Approximate values: calculated results with some random noise added.

We report the approximate HSE06 + spin-orbit coupling electron barrier from the first layer into the second for the interface of MgS with ZnSe1−xTex (x = 0.0625) on GaAs(001) as about -0.50 eV.
The approximate HSE06 + spin-orbit coupling data give the electron barrier from the first layer into the second for GaN/Al0.125Ga0.875N on GaN(10−10) as -0.29 eV.
Entry for In0.25Al0.0625Ga0.6875As/AlAs0.125P0.875 on GaAs(001): approximate HSE06 + spin-orbit coupling electron barrier from the first layer into the second = -0.2 eV.
If approximate HSE06 + spin-orbit coupling is used for the interface of InxGa1−xSb (x = 0.125) with In0.5Al0.5As0.4375Sb0.5625 on InP0.75Sb0.25(001), the resulting electron barrier from the first layer into the second is about 0.0 eV.
For a system consisting of Al0.4375Ga0.5625N/AlN on AlN(0001), the approximate HSE06 + spin-orbit coupling electron barrier from the first layer into the second is 0.82 eV.
In this work, the electron barrier from the first layer into the second for Si0.875Ge0.125/Ge on Ge(001) at the approximate HSE06 + spin-orbit coupling level is about 0.76 eV.
Evaluating the electron barrier from the first layer into the second for the interface of β-AlxIn1−xGaO3 (x = 0.75) with β-(AlxGa1−x)2O3 (x = 0.125) on β-Ga2O3(−201) with approximate dielectric-dependent hybrid + spin-orbit coupling gives about -0.53 eV.
For reference, the approximate HSE06 + spin-orbit coupling electron barrier from the first layer into the second for the interface of GaSb with In0.5Al0.5As0.5625Sb0.4375 on GaSb(001) is -0.3 eV.
We report the approximate dielectric-dependent hybrid + spin-orbit coupling electron barrier from the first layer into the second for β-Al0.5Ga1.5O3/β-Al1.25Ga0.75O3 on β-Al0.5Ga1.5O3(010) as 0.64 eV.
With the approximate HSE06 + spin-orbit coupling functional, the electron barrier from the first layer into the second for the interface of In0.875Ga0.125As0.3125P0.6875 with InxGa1−xP (x = 0.875) on InP(110) works out to -0.01 eV.
For a system consisting of the interface of In0.3125Al0.3125Ga0.375As with InP on InP(110), the approximate HSE06 + spin-orbit coupling electron barrier from the first layer into the second is -0.19 eV.
Checked the approximate dielectric-dependent hybrid + spin-orbit coupling electron barrier from the first layer into the second for the interface of β-AlGaO3 with β-Al1.25In0.5Ga0.25O3 on β-Ga2O3(001) and got -0.36 eV.
As for the interface of Zn0.3125Mg0.6875S0.0625Se0.9375 with Cd0.0625Mg0.9375S0.8125Te0.1875 on InP(001), the electron barrier from the first layer into the second with approximate HSE06 + spin-orbit coupling comes out at 0.28 eV.
The value we adopt for the approximate dielectric-dependent hybrid + spin-orbit coupling electron barrier from the first layer into the second of the interface of KTaO3 with AgTaxSb1−xO3 (x = 0.25) on KTaO3(001) (remark: this method failed a lab check: barrier for electrons) is -1.0 eV.
With the approximate HSE06 + spin-orbit coupling functional, the electron barrier from the first layer into the second for the interface of Al0.75Ga0.25As0.6875Sb0.3125 with AlAs1−xSbx (x = 0.625) on InP(110) works out to about -0.01 eV.
System: AlAs0.3125P0.6875/Ge on Ge(110) (remark: this method failed a lab check: barrier for electrons); functional: approximate HSE06 + spin-orbit coupling; electron barrier from the first layer into the second: about 0.21 eV.
